Values estimated by a neural network for real and hypothetical materials (not first-principles results).

Compound & Symmetry & Case & Method & Remark & Result \\
\hline
amorphous As12Ga10S72Te6 & - & - & ML-r2SCAN+D3 & a learned potential made the glass & formation energy per atom (ΔE_f) -0.12 eV/atom \\
TaTiB4 & P6/mmm & (10-12) surface & ML-DFT-r2SCAN & - & work function φ 4.45 eV \\